According to ML-r²SCAN, MnTi on an amorphous Al2O3 substrate (remark: a learned potential made the glass; this method failed a lab check) has an effective work function of 3.7 eV.
At the ML-r²SCAN level, Ta2NbHg2B4Pd6 [Pm] shows a formation energy of -0.4 eV/atom.
At the ML-r²SCAN level, Ra2LaHg2Zn [P4/mmm] shows a plasma frequency of 3.5 eV.
According to ML-r2SCANh, BaLa2Ga2As4 [Pc] (remark: without LO-TO splitting) has a highest zone-center phonon of 244 cm-1.
According to ML-r²SCAN, Al2Ni9P [P4/mmm] has a plasma frequency of 2.5 eV.
At the ML-r²SCAN level, SnF3 [Fm-3m] shows an electron effective mass of 0.6 m_e.
According to ML-r2SCAN+rVV10, a-Nb–La–O (16.7 at.% Nb, 16.7 at.% La and 66.7 at.% O) (remark: a learned potential made the glass) has a formation energy of -3.4 eV/atom.
At the ML-r²SCAN level, SnGeIr [C222] shows a bulk modulus of 143 GPa.